According to ML-r2SCAN+rVV10, monoclinic Bi₄InO₅Se₅Sr₂ (C2/m) (remark: without LO-TO splitting) has a maximum zone-center phonon frequency (no LO-TO splitting) of 543 cm-1.
At the ML-DD-RSH-CAM level, Sr-site vanadium in orthorhombic NiO₂Sr (Cmcm) (remark: further charges may be stable) shows a (1+/0) level relative to the valence band maximum of 1.8 eV.
According to ML-r2SCAN, a (11-2)-oriented monoclinic HfO₂ surface (C2/m) has a surface formation energy of 1.1 J m⁻².
According to ML-r2SCAN, the NbNi₃/gallium antimonide (100) interface has an interface energy of 0.8 J m⁻².